formula, symmetry, system, method, remark, result
KTaO3/SrHfO3 interface (substrate: K0.5Ag0.5Ta0.25Nb0.75O3(001)), -, -, an ML model of a dielectric-dependent hybrid with spin–orbit coupling, this method failed a lab check, valence-band edge of KTaO3 above that of SrHfO3 0.17 eV
"a-In–Ge–Te–Se (23 at.% In, 34 at.% Ge, 7 at.% Te and 36 at.% Se)", -, -, ML-r2SCAN, a learned potential made the glass, static relative permittivity ε_r 26.9
NbSe2Cl2, "P-1, #2", molybdenum substituting for niobium, "an ML model of the study of a defect (r2SCAN+rVV10, against HSE06's band edges)", further charges may be stable, "defect formation energy for a midgap Fermi level, minimized over the allowed atomic chemical potentials 0.81 eV"
TaPd3 deposited on SiGe(110), -, -, ML-r2SCAN with HSE06 band edges, this method failed a lab check, electron barrier height 0.70 eV
La5Au2O2, "Fmmm, #69", -, ML-r2SCAN+rVV10, -, plasma energy 2.18 eV
Rb3ZrV2N4(001), "Pm, #6", -, ML-RPBE, -, RPBE adsorption energy of H -0.22 eV
Re(0001) on ReB2(11−20) (rhenium diboride structure), -, -, ML-r2SCAN+rVV10, this method failed a lab check, work of separation W_sep 5.57 J m-2
WBa2, "Immm, #71", "barium–tungsten anti-site defect pair, charge: 0", ML-r2SCAN, -, E_f (close antisite pair) 3.00 eV
PbB2S4, "Cccm, #66", -, ML-HSE06, -, predicted bandgap energy 2.75 eV
silicon dicarbodiimide (Si(CN2)2), "Imma, #74", -, ML-r2SCAN, -, ion-clamped dielectric constant 3.26
Mn5Pd6Sb, "Immm, #71", -, ML-r2SCAN, -, predicted bandgap energy 0.00 eV
Hg3PtS2F6, "P-3m1, #164", -, ML-r2SCAN, -, electron effective mass 0.77 mₑ